Estimates, from a fitted model

The ML-estimated volume per atom of UTc2 is on the order of 18.16 Å³ per atom.